README: all listed values are machine-learned estimates of what the stated method would give and should not be cited as calculations or measurements. Some random noise has been added.

Within the ML-r²SCAN approximation, the best-site segregation energy for a single Co interstitial at the interface that germanium(111) forms with tantalum disilicide (CrSi2 type) (remark: an idealized interface) takes the value -2.84 eV.
For one B atom in an interstitial position at the Hf3Si2/silicon(111) interface (remark: an idealized interface), ML-r²SCAN gives the segregation energy (minimum dopant energy over interface sites minus its energy within the semiconductor) as -3.53 eV.
Property: binding energy (positive if they attract) (between neutral defects); system: a pair made of Nb in an interstitial position and O on the C site in 4H-silicon carbide; ML-HSE value: 2.64 eV.
With exchange and correlation described by ML-HSE, the trapping energy (energy released when the neutral cluster binds one more neutral interstitial) for a vacant site bordered by three Sn in substitutional positions in diamond cubic silicon (Fd-3m) after capturing a single S interstitial is 3.5 eV.
For Ba on Hf's site next to interstitial Al in HfZrO4 (Pc, an ordered alloy), the ML-HSE binding energy (positive if they attract) (between neutral defects) is about 5.9 eV.
Question: For Zr on In's site next to interstitial Na in InGaZnO4 (P2/m, an ordered alloy), what is the binding energy of the complex for neutral pair from neutral constituents (positive means attraction) in ML-HSE? Answer: 0.6 eV.
ML-r²SCAN predicts the interfacial work of separation for a layer of osmium(0001) on a substrate of nickel germanide (111) (MnP type) with Al at 11.4 atoms per nm² sandwiched between them (remark: not checked against measurements) to be 2.18 J/m2.
The predicted relaxed separation work (lower of the values for leaving the impurity on the film or on the substrate) for a film of gold(111) on lanthanum oxide (0001) (A-type sesquioxide type) with 10.7 atoms/nm² of F at the interface (remark: not checked against measurements), using ML-r²SCAN, is about 0.14 J/m2.
Applied to an overlayer of iridium(111) on ruthenium dioxide (110) (rutile type) with an amount of F equivalent to 0.50 ML at the buried interface (remark: not checked against measurements), ML-r²SCAN gives the relaxed work of adhesion as 0.8 J/m2.
For the binding energy of the complex (> 0 is attractive) for neutral pair from neutral constituents for a pair made of a P-on-Ge substitution and an Ag-on-Si substitution (PGe–AgSi) in zinc-blende Si0.5Ge0.5 (alloy in an ordered configuration), the ML-HSE value is about 1.2 eV.
As for Ti-terminated titanium diboride (0001) (aluminium diboride type) coated with CuAu(101), with 0.38 ML of S at the boundary (remark: this method has passed no lab check, and failed one on pairs that react), the relaxed separation work (lower of the values for leaving the impurity on the film or on the substrate) with ML-r2SCAN+rVV10 comes out at 0.79 J/m2.
ML-r²SCAN relaxed adhesion energy (work per area to split the interface, minimized over which surface keeps the impurity) for the bismuth(0001)-on-Ta-terminated tantalum diboride (0001) (aluminium diboride type) interface carrying 11.3 O atoms per square nanometre (remark: not checked against measurements): 0.1 J/m2.
The predicted relaxed work of separation for a film of potassium(110) on B-terminated ditantalum boride (001) (CuAl2 type) with 6.7 atoms/nm² of F at the interface (remark: not checked against measurements), using ML-r²SCAN, is about 0.0 J/m2.
The entry for lithium metasilicate (100) (lithium metasilicate type) coated with copper(111), with F at a dose of 1.1e15 cm^-2 at the boundary (remark: not checked against measurements) records the ML-r²SCAN relaxed film-substrate work of separation as 0.5 J/m2.
